Rough figures, taken from calculations and perturbed at random.

With the approximate r²SCAN+rVV10 with HSE06 band edges functional, the electron barrier from the lower sheet into the upper for In2Se3-tet on GaSe works out to about -0.5 eV.
The approximate DFT-r2SCAN value of the partition energy (inside Ge less inside Si) for O as an interstitial at the interface of Ge on Si(111) (1.95×10¹⁴ per cm²) is about 1.29 eV.
For diffusion of arsenic-site tellurium via arsenic vacancies in zinc-blende gallium arsenide (F4̄3m, No. 216, -2 charge state), the top of the highest hop in which the guest moves at the approximate DFT-HSE06 level of theory is 2.82 eV.
The value we adopt for the approximate DFT-r2SCAN segregation energy at the deepest site of Zr in Ta at 700 K is about -0.9 eV.
If you need the transition level above valence band (+2/+1) for a defect pair of a carbon dopant on an oxygen site and a calcium dopant on a hafnium site in baddeleyite-type hafnium oxide (remark: the host may rearrange around C_O–Ca_Hf(+1)), approximate DFT-r2SCAN gives about 2.29 eV.
Based on approximate HSE06 + SOC, the electron barrier from the first layer into the second for the Al₀.₆₂₅Ga₀.₃₇₅P₀.₆₂₅Sb₀.₃₇₅–In₀.₃₁₂₅Ga₀.₆₈₇₅As₀.₉₃₇₅P₀.₀₆₂₅ heterointerface, (110) orientation, at the in-plane lattice constant of GaAs is estimated at -0.5 eV.
Approximate r²SCAN+rVV10 | orthorhombic SrCO₃(100) on an orthorhombic CdP₂(100) substrate | work of separation | 0.58 J/m²
Evaluating the binding energy (positive if they attract) (between neutral defects) for a defect pair of a silver dopant on a zinc site and a chlorine dopant on a sulfur site in zinc-blende ZnS (F4̄3m, No. 216) with approximate DFT-HSE06 gives about 3.34 eV.
Q: What is the approximate r²SCAN+rVV10 with HSE06 band edges electron barrier from the lower sheet into the upper for the BiOCl/MoSeTe vdW heterojunction? A: -1.3 eV.
The migration barrier (along [0 0 1]) for Pt migration by the interstitial mechanism in ZrSiO4 (I41/amd, zircon-type, charge 0), according to approximate DFT-HSE06, is about 0.59 eV.
In approximate DFT-r2SCAN, the transition level above valence band (+1/-1) associated with a defect pair of a hydrogen interstitial and an oxygen interstitial in beta-silicon nitride (remark: the host may rearrange around H_i–O_i(-1)) is 0.28 eV.
System: Bi substituting for N at the AlN/GaN(0001) heterointerface (impurity sheet density 0.71×10¹⁴ cm⁻²); functional: approximate DFT-r2SCAN; segregation energy (from the interior of AlN): about -1.70 eV.
When tetragonal TeO₂(110) on a cubic Mg₂Ge(111) substrate is treated with approximate r²SCAN+rVV10 with HSE06 band edges, the valence offset (film less substrate) is -2.1 eV.
